# A fitted model's guesses for known or invented materials (not first-principles results)

crystalline La3W in contact with a-ZrO2; ML-DFT (r2SCAN) (remark: a learned potential made the glass; this method failed a lab check); effective metal work function: 3.5 eV
crystalline NiW in contact with a-HfO2; ML-DFT (r2SCAN) (remark: a learned potential made the glass; this method failed a lab check); effective metal work function: 4.2 eV
MoZn in contact with a-HfO2; ML-DFT (r2SCAN) (remark: a learned potential made the glass; this method failed a lab check); effective metal work function: 3.8 eV
CuIn on amorphous ZrO2; ML-DFT (r2SCAN) (remark: a learned potential made the glass; this method failed a lab check); effective metal work function: 4.1 eV
crystalline WAlC2 on amorphous Al2O3 with 7 O/nm² between them; ML-DFT (r2SCAN) (remark: a learned potential made the glass; this method failed a lab check); effective metal work function: 4.5 eV
Ru3Ir on amorphous Al2O3; ML-DFT (r2SCAN) (remark: a learned potential made the glass; this method failed a lab check); effective metal work function: 4.6 eV
crystalline Nb3YN4 in contact with a-HfSiO4; ML-DFT (r2SCAN) (remark: a learned potential made the glass; this method failed a lab check); effective metal work function: 3.9 eV
Ta3Zn on amorphous ZrO2 with 2 O/nm² between them; ML-DFT (r2SCAN) (remark: a learned potential made the glass; this method failed a lab check); effective metal work function: 3.9 eV
Hf3Be in contact with a-HfSiO4; ML-DFT (r2SCAN) (remark: a learned potential made the glass; this method failed a lab check); effective metal work function: 3.9 eV
crystalline Ni3W on amorphous HfO2; ML-DFT (r2SCAN) (remark: a learned potential made the glass; this method failed a lab check); effective metal work function: 4.3 eV
Ti3Au on amorphous Al2O3; ML-DFT (r2SCAN) (remark: a learned potential made the glass; this method failed a lab check); effective metal work function: 3.8 eV
crystalline W3AlN4 in contact with a-HfO2; ML-DFT (r2SCAN) (remark: a learned potential made the glass; this method failed a lab check); effective metal work function: 4.2 eV
crystalline NiW in contact with a-Al2O3, with 2 O/nm² at the interface; ML-DFT (r2SCAN) (remark: a learned potential made the glass; this method failed a lab check); effective metal work function: 4.5 eV
largely disordered Mg3Ba in contact with a-HfO2, with 4.5 O/nm² at the interface; ML-DFT (r2SCAN) (remark: a learned potential made the glass; this method failed a lab check); effective metal work function: 3.3 eV
Y3Mo in contact with a-Al2O3; ML-DFT (r2SCAN) (remark: a learned potential made the glass; this method failed a lab check); effective metal work function: 3.4 eV
Re3Zr in contact with a-SiO2; ML-DFT (r2SCAN) (remark: a learned potential made the glass; this method failed a lab check); effective metal work function: 3.9 eV
HfLa on amorphous HfO2; ML-DFT (r2SCAN) (remark: a learned potential made the glass; this method failed a lab check); effective metal work function: 3.3 eV
Co3Pb on amorphous ZrO2; ML-DFT (r2SCAN) (remark: a learned potential made the glass; this method failed a lab check); effective metal work function: 4.3 eV
crystalline NbTaC2 in contact with a-HfO2, with 2 O/nm² at the interface; ML-DFT (r2SCAN) (remark: a learned potential made the glass; this method failed a lab check); effective metal work function: 4.8 eV
NbNi in contact with a-Al2O3; ML-DFT (r2SCAN) (remark: a learned potential made the glass; this method failed a lab check); effective metal work function: 4.0 eV
crystalline HfNbC2 on amorphous SiO2; ML-DFT (r2SCAN) (remark: a learned potential made the glass; this method failed a lab check); effective metal work function: 3.9 eV
Sb3Be in contact with a-HfO2; ML-DFT (r2SCAN) (remark: a learned potential made the glass; this method failed a lab check); effective metal work function: 3.9 eV
largely disordered Ni3Zr in contact with a-ZrO2; ML-DFT (r2SCAN) (remark: a learned potential made the glass; this method failed a lab check); effective metal work function: 3.8 eV
Ru3Si in contact with a-Al2O3; ML-DFT (r2SCAN) (remark: a learned potential made the glass; this method failed a lab check); effective metal work function: 4.5 eV